formula & method & remark & result \\
\hline
monolayer SnS2 on Pd(110) & ML-r2SCAN+rVV10 & - & work per unit area to rigidly separate the interface 1.96 J m⁻² \\
SrSnO3–Sr0.5Pb0.5SnO3 heterointerface, strained to CaTiO3 (001) & an ML model of a dielectric-dependent hybrid with spin–orbit coupling & this method failed a lab check & CBO (second layer − the first layer) -0.08 eV \\